Machine-learning estimates, not calculations

According to ML-r2SCAN+rVV10, MgIn$_{2}$S$_{4}$ (100)/Ca$_{4}$Sb$_{2}$O (001) has an interface separation energy of 0.71 J m-2.
According to ML-r2SCAN+rVV10, Pm-3n Nb3Sn(111) on Fm-3m Ag(111) has an interface separation energy of 2.38 J m-2.
According to ML-r2SCAN+rVV10, InAs (111)A/Mg$_{4}$Ta$_{2}$O$_{9}$ (0001) has an interface separation energy of 0.65 J m-2.
According to ML-r2SCAN+rVV10, LaCu$_{2}$ (10-11)/ScGe (001) has an interface separation energy of 1.92 J m-2.
According to ML-r2SCAN+rVV10, WC (10-10)/AgCuS (110) (remark: this method failed a lab check: work of separation) has an interface separation energy of 1.87 J m-2.
At the ML-r2SCAN+rVV10 level, Pt(001) on LaPO4(010) (monazite structure) (remark: this method failed a lab check: a work of adhesion's change between two substrates) shows a work of interfacial separation per unit area of 0.76 J m-2.
According to ML-r2SCAN+rVV10, VH$_{2}$ (110)/SiC (100) (F-43m) (remark: this method failed a lab check: work of separation) has an interface separation energy of 3.9 J m-2.
At the ML-r2SCAN+rVV10 level, PtO$_{2}$ (010)/Ta$_{3}$N$_{5}$ (023) shows an interface separation energy of 1.66 J m-2.
At the ML-r2SCAN+rVV10 level, P6/mmm ThNi2(10-11) on Im-3m V(110) shows an interface separation energy of 3.89 J m-2.
At the ML-r2SCAN+rVV10 level, CuCl (110)/BaMoO$_{4}$ (101) shows an interface separation energy of 0.27 J m-2.
At the ML-r2SCAN+rVV10 level, ThO$_{2}$ (110)/K$_{2}$SiF$_{6}$ (110) shows an interface separation energy of 0.6 J m-2.
According to ML-r2SCAN+rVV10, Ta (110) on a MnP-structured IrSi (011) substrate (remark: this method has passed no lab check, and failed one on pairs that react) has a work of interfacial separation per unit area of 4.44 J m-2.